Learned estimates of DFT results for materials that may not exist (not first-principles results)

- MnCrTiO7 (No. 147): ML-DFT-HSE06 predicted band gap 3.33 eV
- melt-quenched amorphous hafnium aluminum silicon oxynitride (Al/(Hf+Al+Si) = 0.25, Si/(Hf+Al+Si) = 0.17, N/(N+O) = 0.13): ML-r²SCAN+rVV10 (remark: a learned potential made the glass) density 7.13 g/cm³
- monolayer SnO on TiSe2: ML-r²SCAN+rVV10 unrelaxed work of separation 0.24 J/m²
- melt-quenched amorphous hafnium boron oxynitride (B/(Hf+B) = 0.17, N/(N+O) = 0.5): ML-r²SCAN+rVV10 (remark: a learned potential made the glass) density 9.18 g/cm³
- silver, dilute limit of Sc doping: ML-DFT-r2SCAN heat of solution from its element -0.50 eV
- R-3m LaCuO2(01-12) on P-3m1 BaMg2P2(10-11): ML-r²SCAN+rVV10 with HSE06 band edges valence offset (film less substrate) -1.68 eV
- Ama2 Sr2GeSe4(100) on Cm AlGa3N4(010) [wurtzite (11-20)]: ML-r²SCAN+rVV10 with HSE06 band edges valence offset (film less substrate) 0.18 eV
- amorphous As55Ge17Se22Si6: an ML model of a learned potential density 4.43 g/cm³
- LaYRu4Si4 (P-3m1): ML-DFT-r2SCAN formation energy -0.88 eV per atom
- MnCo2Al4 (101) (No. 123): ML-DFT-r2SCAN surface energy 2.01 J/m²
- HgZnSeS (No. 24): ML-DFT-r2SCAN electronic permittivity by r2SCAN 8.1
- K2NaIn3F12 (No. 166): ML-r²SCAN+U predicted band gap 5.24 eV
- KTaOBr4 (No. 5), temperature: 300: ML-DFT-r2SCAN mean lattice thermal conductivity with one isotope of each element at 300 K by the Boltzmann equation in r2SCAN 1.05 W/(m K)
- junction between In0.625Al0.375As0.3125P0.6875 and MgS, coherently strained to (110)-oriented GaAs: ML-HSE06 with spin–orbit coupling (remark: this method failed a lab check) electron barrier from the first layer into the second 0.37 eV
- amorphous Sb13Ge9Te78: ML-r²SCAN with HSE06's shift (remark: a learned potential made the glass; this method failed a lab check) predicted Tauc gap 0.52 eV
- CuZn (110)/WO3 (001) interface: ML-r²SCAN+rVV10 with HSE06 band edges electron barrier 0.22 eV